Estimates, from a fitted model

For each compound: ML-estimated band gap [electronvolts]; ML-estimated volume per atom [Å³]
CsNd0.8Tm0.2MgSe3 is 2.68, 31.4
Tm0.8Pr0.2NiO3 is 0.49, 10.67
Lu1.8Ce0.2SO2 is 3.78, 15.97
Li0.03Na0.97AsSe2 is 1.75, 25.6
Gd3.27Sc0.73S6 is 1.84, 22.0
NaSc0.1In0.9Te2O6 is 4.09, 14.80
GaAs0.09N0.91 is 2.51, 12.21
Sr3Ce0.1Nd1.9B4O12 (#33) is 5.74, 12.68